Compound; Space group; Case; Theory; Remark; Result
tetragonal ScRhSn4(211) surface; I4/mcm; -; ML-DFT (r2SCAN); -; surface energy 0.75 J/m^2
monoclinic InClF2; C2/m; -; ML-HSE06+D3; -; estimated band gap 4.78 eV
Li2Be5Al10Cu8S25; Cm; (312) surface; ML-r²SCAN+rVV10; -; surface energy 0.83 J/m^2
(UO2)2(N2O4)(OH)2·2H2O; P-1; -; ML-r²SCAN+rVV10; without LO-TO splitting; highest phonon wavenumber at q = 0 (without LO–TO splitting) 3720 cm-1
MnSc3; I4/mmm; Mn and Sc on each other's sites, charge: 0; ML-DFT (r2SCAN); -; ΔE for site exchange of a nearby atom pair 0.90 eV
triclinic AgBS2(-111) surface; P-1; -; ML-r²SCAN+rVV10; -; surface energy 0.26 J/m^2
cubic Mg4P6N12O; I-43m; point defect O_i; ML-DD-RSH-CAM; further charges may be stable; (-/0) level relative to the valence band maximum 4.48 eV
Ti(0001) on CaSnO3(001) (orthorhombic perovskite structure); -; -; ML-r²SCAN+rVV10 with HSE06 band edges; -; n-type SBH 0.14 eV